Estimates, from a fitted model

# ML-estimated C_11 [GPa]; ML-estimated Debye temperature [kelvin]
YbB2Rh3, 380, 410
K4O12SrTe3 (Im-3m), 170, 430
RbSrF3, 90, 290
HfBaMoO6, 170, 330
K6CaFe3BrF13, 80, 330
Ge13Yb, 110, 290
KRbBr2, 34, 150
TaAsO4, 180, 340
YS0.9Te0.1, 210, 310
Mo5C3, 516, 610
La6Zn3Bi2O15, 170, 340
TeMg0.3Ta0.7O3 (Pm-3m), 130, 320
Mn0.99Al0.01, 160, 430
BaSrPbClF7, 76, 240
Pb0.74Sn0.26O2, 190, 350
Te3As7, 100, 220
Li0.9Na0.1HgO2, 100, 210
CuSb, 120, 240
ZnIr, 310, 330
Lu3Pt (Pm-3n), 110, 150
Cs4Hg3Cl9, 36, 120
NaCdF3 (Pm-3m), 120, 320
Cs2Pd0.97Hf0.03I2Br4, 17, 110
CaICl, 41, 170
NaCaF3 (Pm-3m), 120, 460
Pb0.5Co0.5, 160, 250
Mo3Sb5.8Te1.2, 180, 280
Cs2TiPbF8, 56, 200
Rb2CdI4, 19, 99
Fe0.32Ni0.68, 240, 450
Rb4SiBrF13, 30, 210
Sn0.8Co6.32Ge0.44P0.44, 240, 360